Surrogate-model predictions

ML-estimated r2SCAN+rVV10 gives P63/mmc Ru(0001) on Pnma CoB(110) an ideal work of separation of 4.7 J m⁻².
ML-estimated r2SCAN+rVV10 gives Fm-3m ScSb(100) on P6/mmm TiB2(0001) an ideal work of separation of 3.1 J m⁻².
ML-estimated r2SCAN+rVV10 gives R-3 CrCl3(0001) on I-42d CuGaS2(103) an ideal work of separation of 0.3 J m⁻².
ML-estimated r2SCAN+rVV10 predicts that Fm-3m ScSb(100) on I4/mmm Na4OI2(001) (remark: this method failed a lab check: work of separation) has an ideal work of separation of 0.3 J m⁻².
ML-estimated r2SCAN+rVV10 gives Pm-3m YPd3(100) on P21/c MoO2(010) an ideal work of separation of 2.2 J m⁻².
ML-estimated r2SCAN+rVV10 gives Fm-3m Al(100) on R-3m KBiS2(11-20) (remark: this method failed a lab check: work of separation) an ideal work of separation of 0.7 J m⁻².
ML-estimated r2SCAN+rVV10 gives P63/mmc Nb4AlC3(0001) on P6/mmm FeSn(10-10) an ideal work of separation of 3.4 J m⁻².
ML-estimated r2SCAN+rVV10 predicts that the AlN(11−20)–Pd(111) interface (remark: this method failed its lab check) has an ideal work of separation of 2.3 J m⁻².
ML-estimated r2SCAN+rVV10 gives P6/mmm TiB2(10-11) on P63mc ZnO(10-10) (remark: this method failed a lab check: work of separation) an ideal work of separation of 2.1 J m⁻².
ML-estimated r2SCAN+rVV10 predicts that Pm-3m LaMg(100) on Fm-3m Co2MnSi(211) has an ideal work of separation of 3 J m⁻².
ML-estimated r2SCAN+rVV10 gives Fd-3m Ti2C(100) on Fm-3m Pd(110) an ideal work of separation of 4 J m⁻².
ML-estimated r2SCAN+rVV10 predicts that P4/mmm CuAu(101) on Fm-3m SrS(100) (remark: this method failed a lab check: work of separation) has an ideal work of separation of 0.9 J m⁻².